Estimated by a model fitted to DFT

HfZrO4 (Pc), one Hf atom in an interstitial position paired with Y at a site normally held by Zr at nearest-neighbour distance, an ordered alloy / ML-HSE06 (remark: shallow levels aren't counted) / location of ε(+3/+2) above the valence band edge 3.94 eV
beta-Si3N4, Ga at a Si site paired with Sb at a Si site / ML-predicted HSE06 / binding energy of the complex formed via Ga_Si(-1) + Sb_Si(-1) → Ga_Si–Sb_Si(-2) -0.42 eV
monoclinic ZrO2 (P21/c), complex of the Zr vacancy and an extra, interstitial N atom / ML-estimated HSE06 (remark: shallow levels aren't counted) / -2/-3 level, VBM-referenced 3.21 eV
ZnSe (F-43m), Mo migration by the interstitial mechanism, zinc-blende, charge +2 / estimated r2SCAN / migration barrier 0.97 eV